{"compound": "Sn3CuNi4La2", "space_group": "P-4m2", "method": "ML-r2SCAN meta-GGA", "plasma frequency [eV]": 3.69}